crystal; symmetry; theory; remark; result
a-HfScNbAlOxNy (Hf:Sc:Nb:Al = 33:28:22:17, O:N = 78:22); -; ML-r2SCAN+rVV10; a learned potential made the glass; mean number of nearest neighbours around a cation 5.65
Nb2O5; No. 12; ML-r2SCAN; -; average LO phonon energy 85.8 meV
CaZnSb2; No. 63; ML-r2SCAN; -; imaginary part of the interband dielectric function at 5 eV 7.81
ThWO4(SO3); P21/c; ML-r2SCAN shifted to the HSE06 gap; -; limiting efficiency of a 0.5-micrometre-thick solar cell based on the direct absorption spectrum 0.2 %
Zr4PtCu; No. 65; ML-r2SCAN; -; absorptance averaged over the solar spectrum in the opaque limit 37.8 %
BaCoAuP; No. 129; ML-r2SCAN; -; imaginary part of the dielectric constant at a wavelength of 633 nm 9.2
a-Zr0.47Hf0.39Al0.14O1.93; -; ML-r2SCAN+rVV10; a learned potential made the glass; mean number of nearest neighbours around a cation 6.24
CsYZnS3; R32; ML-r2SCAN+rVV10 shifted to the HSE06 gap; -; predicted blueshift of the absorption onset from the bandgap 0.174 eV
Sr4RhAg2; No. 166; ML-r2SCAN; -; absorptance averaged over the solar spectrum in the opaque limit 40.6 %
Ir3Ni2Si2; No. 12; ML-r2SCAN; -; imaginary part of the dielectric constant at a wavelength of 633 nm 22.6
Mn2RuGa4; I4/mmm; ML-r2SCAN; -; 650 nm reflectance 51.5 %
Rb4HfS4; No. 121; ML-r2SCAN+rVV10; -; DOS effective mass m*_DOS (holes) 7.5 m₀